Estimates from a network trained on simulations for materials that may not exist.

When PmCo₄Hg (F4̄3m, cubic) is calculated with ML-r²SCAN (remark: 4f levels left out), the predicted band gap is 0.00 eV.

We ran ML-r2SCAN+rVV10 on Sc(ClO₄)₂(OH)·H₂O (P2₁/c, monoclinic) and found that its predicted band gap is 5.28 eV.

We ran ML-r²SCAN on Al₆Ag₆RhSe₂F₁₃ (R3̄, rhombohedral) and found that its predicted band gap is 0.79 eV.

We ran ML-r²SCAN on Cu2O3 (R-3c) and found that its predicted band gap is 0.56 eV.